Estimated by a model fitted to DFT

FeB-type ZrGe(010) on top of face-centered cubic Ni(111) was studied in estimated r2SCAN+rVV10, where its interfacial work of separation equals 3.7 J m⁻².
hexagonal Co(0001) on top of CsCl-type HoRh(111) was studied in estimated r2SCAN+rVV10, where its interfacial work of separation equals 3.53 J m⁻².
Sr(001) on SiC(10−10) (4H structure) was studied in estimated r2SCAN+rVV10 (remark: this method failed its lab check), where its interfacial work of separation equals 2.22 J m⁻².
Within estimated r2SCAN+rVV10, Pm-3m BaNbO3(111) on P63/mmc NiSb(10-10) is found to have an interfacial work of separation of 1.94 J m⁻².
orthorhombic MoP2(010) on top of monoclinic LaNbO4(110) was studied in estimated r2SCAN+rVV10 (remark: this method failed a lab check: work of separation), where its interfacial work of separation equals 0.75 J m⁻².
orthorhombic YGe(001) on top of cubic LaMg(100) was studied in estimated r2SCAN+rVV10, where its interfacial work of separation equals 1.74 J m⁻².
antiperovskite Ti3AlC(110) on top of tetragonal TiAl3(001) was studied in estimated r2SCAN+rVV10, where its interfacial work of separation equals 3.64 J m⁻².
Within estimated r2SCAN+rVV10, hexagonal Cr2AlC(0001) on top of rhombohedral RbTmO2(10-14) (remark: this method failed a lab check: work of separation) is found to have an interfacial work of separation of 1.44 J m⁻².
Within estimated r2SCAN+rVV10, rhombohedral NaHF2(01-12) on top of cubic GaAs(110) is found to have an interfacial work of separation of 0.37 J m⁻².
Fm-3m Cu(100) on Pm-3m Ni3Ge(111) was studied in estimated r2SCAN+rVV10, where its interfacial work of separation equals 3.43 J m⁻².
orthorhombic LaRhO3(001) on top of tetragonal BaSrTi2O6(100) [perovskite (110)] was studied in estimated r2SCAN+rVV10, where its interfacial work of separation equals 2.83 J m⁻².
Within estimated r2SCAN+rVV10, hexagonal MoN(10-10) on top of cubic Ca(100) is found to have an interfacial work of separation of 2.29 J m⁻².
Within estimated r2SCAN+rVV10, orthorhombic BaZnOS(010) on top of spinel ZnCr2O4(100) is found to have an interfacial work of separation of 0.93 J m⁻².
hexagonal Nb2GaC(0001) on top of tetragonal Mo3B2(100) was studied in estimated r2SCAN+rVV10, where its interfacial work of separation equals 5.36 J m⁻².
Within estimated r2SCAN+rVV10, Pm-3m LaCd(100) on Fm-3m Cu(110) is found to have an interfacial work of separation of 2.73 J m⁻².
Within estimated r2SCAN+rVV10, cubic CoSi(110) on top of monoclinic Cu2SnS3(010) (remark: this method failed a lab check: work of separation) is found to have an interfacial work of separation of 1.6 J m⁻².
Within estimated r2SCAN+rVV10, P2/c InTaO4(010) on P2/c ScTaO4(010) is found to have an interfacial work of separation of 2.26 J m⁻².
Fd-3m LiGa(100) on Fm-3m YSb(100) was studied in estimated r2SCAN+rVV10, where its interfacial work of separation equals 1.09 J m⁻².
hexagonal WC(10-10) on top of rhombohedral KPrO2(10-14) was studied in estimated r2SCAN+rVV10 (remark: this method failed a lab check: work of separation), where its interfacial work of separation equals 0.96 J m⁻².
Within estimated r2SCAN+rVV10, hexagonal Sm(0001) on top of β-Li3Sb(100) (remark: this method failed a lab check: work of separation) is found to have an interfacial work of separation of 1.17 J m⁻².
Within estimated r2SCAN+rVV10, trigonal Ta2C(0001) on top of cubic PbSe(110) (remark: this method failed a lab check: work of separation) is found to have an interfacial work of separation of 2.4 J m⁻².
Fm-3m TiN(100) on Pa-3 MgSe2(100) was studied in estimated r2SCAN+rVV10 (remark: this method failed a lab check: work of separation), where its interfacial work of separation equals 0.78 J m⁻².
Within estimated r2SCAN+rVV10, P4/mmm TaRu(101) on P21/c SrNb2O6(010) (remark: this method failed a lab check: work of separation) is found to have an interfacial work of separation of 2.02 J m⁻².
Within estimated r2SCAN+rVV10, α-V3S(100) on top of orthorhombic Pd2B(010) is found to have an interfacial work of separation of 2.98 J m⁻².